Surrogate-model predictions

According to ML-predicted HSE06, N at an interstitial site with the La_Hf substitutional defect as its nearest neighbour in ferroelectric orthorhombic HfO2 (remark: shallow levels aren't counted) has a 0/-2 level below the conduction band minimum of 3.3 eV. At the ML-HSE06 level, a Fe atom occupying a Zr site paired with Si substituting for Zr in HfZrO4 (space group Pc) (an ordered alloy) shows a binding energy evaluated at the host's own trapped hole's level of 0.29 eV.